According to ML-r²SCAN on a learned potential's paths, C migration by the vacancy mechanism in ZrTa3C4 in I4/mmm (path: the easiest) has a migration energy of 3.3 eV.
At the ML-HSE06 on a learned potential's paths level, strontium vacancy hopping in SrSiO3 in No. 19 (ion charge: 2, path: the easiest) shows a migration energy of 1.2 eV.
According to ML-HSE06 on a learned potential's paths, antimony diffusing interstitially in Sb2Te3 in No. 166 (ion charge: 3, path: the easiest) has a migration energy of 0.6 eV.
According to ML-r²SCAN on a learned potential's paths, Mg migration by the vacancy mechanism in Mg3Ni2Sn3P10 in P4/nbm (charge: 2, path: the easiest) has a migration energy of 1.2 eV.